Estimates for ideal, clean interfaces

Formula	Functional	Remark	Result
Ba2SnO4(001) (I4/mmm) deposited on RuAl2(111) (Fddd)	surrogate r2SCAN+rVV10	-	work per unit area to separate the interface into two free surfaces 1.05 J/m²
TaC(100) (Fm-3m) deposited on Ba2ZnSb2(010) (Ibam)	surrogate r2SCAN+rVV10	this method failed a lab check: work of separation	work per unit area to separate the interface into two free surfaces 0.88 J/m²
Na2HgO2(110) (I4/mmm) deposited on Te3SeO8(001) (P-1)	surrogate r2SCAN+rVV10	-	work per unit area to separate the interface into two free surfaces 0.38 J/m²
Pm-3n Nb3Ge(100) on Pnma Nb2C(100)	surrogate r2SCAN+rVV10	-	work per unit area to separate the interface into two free surfaces 5.19 J/m²
P6/mmm SrPd5(0001) on R-3m LiCoO2(0001)	surrogate r2SCAN+rVV10	this method failed a lab check: work of separation	work per unit area to separate the interface into two free surfaces 1.21 J/m²
CuPd(110) on TaN-ended TaN(10−11) (tungsten carbide structure)	surrogate r2SCAN+rVV10	this method has passed no lab check, and failed one on pairs that react	reversible work per unit area to separate the interface into two free surfaces 3.14 J/m²
R-3m PtCoO2(01-12) on I-42d ZnGeAs2(101)	surrogate r2SCAN+rVV10	this method failed a lab check: work of separation	work per unit area to separate the interface into two free surfaces 0.82 J/m²
LuPd(100) (Pm-3m) deposited on ScAl3(111) (Pm-3m)	surrogate r2SCAN+rVV10	-	work per unit area to separate the interface into two free surfaces 2.89 J/m²